Estimates from a network trained on simulations for possibly hypothetical materials.

TiV₂N (P4/nmm, no. 129)
functional: ML-DFT (r2SCAN)
electron-phonon resistivity at 300 K: 37.9 μΩ cm

amorphous Ge36Sb24Se25Te15
functional: ML-hybrid DFT (HSE06)
remark: a learned potential made the glass
estimated electronic band gap ignoring tail states: 1.36 eV